Learned estimates of DFT results (not simulated directly).

With ML-HSE06 hybrid DFT, we obtain for BaMgVF6 (P-31c) an ion-clamped dielectric constant of 2.06.

Calculations on BaAs₂O₄ (C2) with ML-HSE06 hybrid DFT yield an estimated electronic band gap of 4.95 eV.

Calculations on La₃Sb₂Te (P-3m1) with ML-r²SCAN+rVV10 yield a ΔH_f of -1.68 eV per atom.

With ML-r²SCAN with HSE06 band edges, we obtain for C on Si's site in Zr3SiO8 (I-42m) (in the growth that favours it most) (remark: further charges may be stable) an E_form (E_F at midgap) of 2.18 eV.

Calculations on C2/c Pd5B2(100) on R-3m Bi(01-12), fit 2 with ML-r²SCAN+rVV10 (remark: this method failed a lab check) yield a W_sep of 1.82 J/m^2.

Calculations on Ir₃Al₂Sn₂ (Immm) with ML-r2SCAN meta-GGA yield a Drude plasma frequency of 4.84 eV.

Calculations on AgHg₂InTe₄(102) (P-42m) with ML-r2SCAN meta-GGA yield a surface energy per unit area of 0.21 J/m^2.

Calculations on an isolated Hf solute atom in manganese metal (Im-3m) with ML-r2SCAN meta-GGA yield a heat of solution with respect to the pure elemental solute of 0.14 eV.

With ML-r2SCAN meta-GGA, we obtain for ScNbSiMo₂C₃ (P6₃/mmc) a modulus of elasticity in shear of 125 GPa.

With ML-HSE06 + SOC, we obtain for the junction between In₀.₇₅Ga₀.₂₅As₀.₈₁₂₅Sb₀.₁₈₇₅ and indium phosphide on a (001) InP substrate (remark: this method failed a lab check) a ΔE_v (In₀.₇₅Ga₀.₂₅As₀.₈₁₂₅Sb₀.₁₈₇₅ relative to InP) of 0.77 eV.

Calculations on a neutral missing O atom in PuNb₂Sb₂O₁₂ (Im-3) (O-rich) with ML-r²SCAN0 yield an E_f of 3.24 eV.

With ML-HSE06 + SOC, we obtain for the junction between Zn₀.₅Mg₀.₅S₀.₀₆₂₅Se₀.₉₃₇₅ and Mg₀.₆₈₇₅Cd₀.₃₁₂₅S on a (001) GaAs substrate (remark: this method failed a lab check) a ΔE_c (Cd₀.₃₁₂₅Mg₀.₆₈₇₅S relative to Zn₀.₅Mg₀.₅S₀.₀₆₂₅Se₀.₉₃₇₅) of -0.19 eV.

Calculations on monolayer MoSSe (S side down) on NbS2 with ML-r²SCAN+rVV10 yield a rigid work of separation of 0.34 J/m^2.

Calculations on carbon(311) (Fd-3m) with ML-r²SCAN+rVV10 yield an ionisation energy of 6.07 eV.

With ML-r²SCAN+rVV10, we obtain for TiCr₂Mo₆S₁₂ (R-3m) a Drude plasma frequency of 1.05 eV.

Calculations on a native As interstitial in Ba₂SrAs₂ (P2₁/c) with ML-HSE06 hybrid DFT (remark: further charges may be stable) yield a charge-state transition level (-/0) referenced to the VBM of 0.91 eV.

Calculations on diffusion of interstitial Pt in ordered Mg₀.₂₅Hg₀.₇₅Pt (I4/mmm) (path: the easiest) with ML-r²SCAN on a learned potential's paths yield an activation energy for migration of 0.65 eV.

With ML-HSE06 on a learned potential's paths, we obtain for Lu migration by the vacancy mechanism in Lu2S3 (Ia-3) (charge: 3, path: the easiest) an activation energy for migration of 1.48 eV.

Calculations on the interface between rhodium(111) and hafnium germanate (001) with ML-r²SCAN+rVV10 with HSE06 band edges yield an electron injection barrier of 2.33 eV.

Calculations on MgGa₂SiAs₄ (I-42m) with ML-r2SCAN meta-GGA yield a modulus of elasticity in shear of 38.3 GPa.

With ML-HSE06 + SOC, we obtain for the junction between Al₀.₅In₀.₅As and CdTe₀.₂₅S₀.₇₅ on a (001) InP substrate (remark: this method failed a lab check) a ΔE_v (In₀.₅Al₀.₅As relative to CdS₀.₇₅Te₀.₂₅) of 0.39 eV.

With ML-HSE06 + SOC, we obtain for the junction between gallium antimonide and GaP₀.₁₈₇₅As₀.₈₁₂₅ on a (001) InP substrate (remark: this method failed a lab check) a ΔE_v (GaSb relative to GaAs₀.₈₁₂₅P₀.₁₈₇₅) of 0.69 eV.

With an ML model of a dielectric-dependent hybrid + SOC, we obtain for LaScO3/LaAl0.5In0.5O3 on PrScO3(001) (remark: this method failed a lab check) a ΔE_c (LaAl₀.₅In₀.₅O₃ relative to LaScO₃) of -0.06 eV.

With ML-r²SCAN+rVV10, we obtain for cubic rubidium sulfide (110) covered by cubic gold(111), lattice match 2 (remark: this method failed a lab check) a W_sep of 0.79 J/m^2.